Task: estimate the ML-HSE result for Si–Sb–Te–Se glass (29 at.% Si, 20 at.% Sb, 29 at.% Te and 22 at.% Se) (remark: a learned potential made the glass).
Answer: estimated gap without tail states 1.76 eV

Q: What does ML-r²SCAN give for amorphous Sb57Ta43 oxynitride with 33% N (remark: a learned potential made the glass)?
A: The estimated gap with tail states is 2.24 eV.